# Values estimated by a neural network for possibly hypothetical materials (not simulated directly)

Calculations on a neutral selenium vacancy defect (Vac_Se) in Ag₃Sb₃Se₂S₄ in R3m (Se-rich conditions) with ML-DFT-r2SCAN yield a formation energy of 1.30 eV.

With ML-DFT-r2SCAN, we obtain for a neutral oxygen vacancy defect (Vac_O) in CsLuP₂O₇ in P222 (O-rich conditions) a formation energy of 4.53 eV.

With ML-r2SCAN+U, we obtain for a neutral oxygen vacancy defect (Vac_O) in MgCa₃O₄ in Pm-3m (O-rich conditions) a formation energy of 7.02 eV.

With ML-DFT-r2SCAN, we obtain for a neutral oxygen vacancy defect (Vac_O) in La₅ON₄ in I4/m (O-rich conditions) a formation energy of 6.38 eV.

With ML-DFT-r2SCAN, we obtain for a neutral platinum vacancy defect (Vac_Pt) in MoFe₄Pt₅ in P4/mmm (Pt-rich conditions) a formation energy of 2.20 eV.

With ML-DFT-r2SCAN, we obtain for a neutral magnesium vacancy defect (Vac_Mg) in Mg₂P₂Se₆ in R-3 (Mg-rich conditions) a formation energy of 4.99 eV.

With ML-DFT-r2SCAN, we obtain for a neutral arsenic vacancy defect (Vac_As) in NbAsO₄ in Pnna (As-rich conditions) a formation energy of 5.40 eV.

Calculations on a neutral tellurium vacancy defect (Vac_Te) in scandium(III) telluride in P2₁/c (Te-rich conditions) with ML-r2SCAN+rVV10 yield a formation energy of 3.16 eV.

With ML-DFT-HSE06, we obtain for a neutral sulfur vacancy defect (Vac_S) in BeZn₃S₄ in P-43m (S-rich conditions) a formation energy of 3.90 eV.

Calculations on a neutral Ni vacancy in YbNi2SbO2F13 in Pmmm (Ni-rich) with ML-DFT-r2SCAN yield a formation energy of 6.96 eV.

With ML-DFT-r2SCAN, we obtain for a neutral tantalum vacancy defect (Vac_Ta) in TaW₄Cr in P4/mmm (Ta-rich conditions) a formation energy of 3.89 eV.

With ML-DFT-r2SCAN, we obtain for a neutral nickel vacancy defect (Vac_Ni) in Ni₂GeSiP₄ in I-4 (Ni-rich conditions) a formation energy of 2.06 eV.

Calculations on a neutral O vacancy in NaSn2(PO4)3 in R-3c (O-rich) with ML-DFT-r2SCAN yield a formation energy of 4.57 eV.

Calculations on a neutral selenium vacancy defect (Vac_Se) in Zr₂Se₃ in C2/c (Se-rich conditions) with ML-r2SCAN+rVV10 yield a formation energy of 3.97 eV.

With ML-r2SCAN+rVV10, we obtain for a neutral S vacancy in Cs2Te2S in Pnma (S-rich) a formation energy of 1.20 eV.

Calculations on a neutral cobalt vacancy defect (Vac_Co) in Zr₃CoCu₂ in Cmmm (Co-rich conditions) with ML-DFT-r2SCAN yield a formation energy of 1.58 eV.